At the ML-r²SCAN+U level, Mg1 O5 Ti2 (Cmcm) (calculated at 300 K) shows a lattice contribution to thermal conductivity in the isotopically pure limit of 8.9 W/mK.
At the ML model of a dielectric-dependent hybrid + SOC level, KTa0.25Nb0.75O3/NaNbO3 on Ca0.5Pb0.5SnO3(001) (remark: this method failed a lab check) shows a CBM of NaNbO3 relative to KTa0.25Nb0.75O3 of 0.15 eV.
According to ML-r2SCAN meta-GGA, the (100) facet of ordered Cd0.25Zn0.75Se (P2_1) (from the bulk band edges) has an ionization potential of 5.92 eV.
According to ML-r2SCAN meta-GGA, La4Cr2Ge3C3 (C2/m) has an estimated electronic band gap of 0.00 eV.